Output of a DFT surrogate for known or invented materials

We ran ML-r²SCAN on Ta3Sn in P63/mmc and found that its plasma frequency is 3.3 eV. When Nb3In7Si2Ge3Rh2 in Pma2 is calculated with ML-r²SCAN, the plasma frequency is 2.8 eV. When MgCuBe4 in F-43m is calculated with ML-r²SCAN, the plasma frequency is 5.2 eV. When Ba3YB24 in P4/mmm is calculated with ML-r²SCAN, the plasma frequency is 3.0 eV. When TaInAs3Ir5Pd3 in P63/mmc is calculated with ML-r2SCAN+rVV10, the plasma frequency is 3.1 eV. When Ta2K3O7 in I4/mmm is calculated with ML-r²SCAN, the plasma frequency is 1.4 eV. We ran ML-r2SCAN+D4, from the Fermi surface on Bi3HgCs in Cmcm and found that its mean plasma frequency is 4.1 eV. We ran ML-r²SCAN on MgTi2C in P63/mmc and found that its plasma frequency is 3.6 eV.